Estimates from a network trained on simulations

| Compound | Functional | Remark | n-type SBH [eV] |
|---|---|---|---|
| NiSi2 (111)/monolayer antimonene contact | ML-r2SCAN+rVV10 with HSE06 band edges | this method failed a lab check | 0.89 |